Machine-learning estimates for known or invented materials (not calculations):

[ML-r2SCAN+rVV10] Os3O3N2 (space group Cmcm), (110) surface: specific surface energy = 1.77 J m⁻²
[ML-r²SCAN] VSr3LiO6 (space group R-3c, #167): valence-band hole effective mass = 3.09 m_0
[ML-r2SCAN+rVV10] LaPPtSe2O3 (space group P-1, #2): formation energy = -2.06 eV atom⁻¹
[ML-r2SCAN+rVV10 with HSE06 band edges] Fd-3m NdMg2(111) on C2/c Nb2O5(100) (remark: this method failed a lab check; 4f levels left out): Ec − EF at the interface = 0.17 eV